A fitted model's guesses for real and hypothetical materials

We ran ML-r²SCAN on Co3Be5 (Cmmm) and found that its bare plasma frequency ω$_{pl}$ is 4.69 eV.